Approximate values: calculated results with some random noise added.

Note that the approximate PBE0 transition level above valence band (+3/+1) for S on O's site next to Zr on Ga's site in β-Ga2O3 (C2/m) is 1.56 eV.
At the approximate HSE06 hybrid DFT level, the transition level above valence band (+2/+1) for substitutional magnesium on the silicon site next to substitutional carbon on the silicon site (MgSi–CSi) in quartz (silica) (P3₂21) (remark: C_Si–Mg_Si(+2) can rearrange into a lower defect; the host may rearrange around C_Si–Mg_Si(+2); the host may rearrange around C_Si–Mg_Si(+1); C_Si–Mg_Si can rearrange into a lower defect) is 0.3 eV.
For a system consisting of Be on Al's site next to O on As's site in zinc-blende AlAs (F-43m) (remark: the host may rearrange around Be_Al–O_As(-2); at or just beyond a band edge in HSE06), the approximate HSE06 hybrid DFT transition level above valence band (0/-2) is 2.4 eV.
For reference, the approximate PBE0 transition level above valence band (+2/+1) for Hf on Al's site next to a vacancy of Al in alpha-Al2O3 (R-3c) is about 0.6 eV.
With the approximate HSE06 hybrid DFT functional, the transition level above valence band (0/-1) for substitutional tantalum on the hafnium site next to substitutional aluminum on the hafnium site (TaHf–AlHf) in o-hafnium oxide (Pca2₁) works out to about 5.1 eV.
For a titanium–oxygen divacancy (VTi–VO) in rutile titanium dioxide (remark: sensitive to the host's soft mode; the host may rearrange around v_O–v_Ti(+2); a lower state of v_O–v_Ti(+2) may be missing; the host may rearrange around v_O–v_Ti(+1)), the approximate r2SCAN meta-GGA transition level above valence band (+2/+1) is -0.30 eV.
